Machine-learning estimates, not calculations

Li(110)/hexagonal Co(0001) interface / ML-r2SCAN+rVV10 / work of separation 2.2 J/m²
RbAu(110)/BaPdS₂(110) interface / ML-r2SCAN+rVV10 / work of separation 0.6 J/m²
Fm-3m Ir(111) on R-3m Y2C(10-14) / ML-r2SCAN+rVV10 / work of separation 3.7 J/m²
K(111)/NbIr(100) interface / ML-r2SCAN+rVV10 / work of separation 1.4 J/m²
ZrB₁₂(110)/YH₂(110) interface / ML-r2SCAN+rVV10 / work of separation 3.3 J/m²
V(110)/Tl(0001) interface / ML-r2SCAN+rVV10 / work of separation 2.1 J/m²
MgAu(110)/YAg(111) interface / ML-r2SCAN+rVV10 / work of separation 2.1 J/m²
P63/mmc Hf(10-10) on P6/mmm CoSn(20-21) / ML-r2SCAN+rVV10 / work of separation 3.6 J/m²
TiN(001)/YF₃(111) (β-YF3 structure) / ML-r2SCAN+rVV10 (remark: this method failed a lab check: a work of adhesion's change between two substrates) / work of separation 0.8 J/m²
Fm-3m NaI(100) on I41/a HfGeO4(001) / ML-r2SCAN+rVV10 / work of separation 0.3 J/m²
MoP₂(010)/Ta₂GaC(0001) interface / ML-r2SCAN+rVV10 / work of separation 3.5 J/m²
CoSi₂(111)/SnO(001) interface / ML-r2SCAN+rVV10 (remark: this method failed a lab check: work of separation) / work of separation 0.6 J/m²
Sr(111) on ThO2(111) (fluorite structure) / ML-r2SCAN+rVV10 (remark: this method failed a lab check: a work of adhesion's change between two substrates) / work of separation 0.6 J/m²
InTe(111)/BaO₂H₂(001) interface / ML-r2SCAN+rVV10 (remark: this method failed a lab check: work of separation) / work of separation 0.4 J/m²
V₂C(010)/MnPt(110) interface / ML-r2SCAN+rVV10 / work of separation 3.9 J/m²
Fm-3m YH2(111) on P-3m1 Tm2O2S(0001) / ML-r2SCAN+rVV10 (remark: this method failed a lab check: work of separation) / work of separation 2.2 J/m²